Surrogate-model predictions for known or invented materials.

K8Na4ScAl3F24 in Fm-3m was studied in ML-r2SCAN, where its hole mass equals 15 mₑ.
Within ML-r2SCAN+rVV10, amorphous 38.2Al2O3-47.3HfO2-14.5Ta2O5 (mol%) (remark: a learned potential made the glass) is found to have a material density of 6.6 g cm⁻³.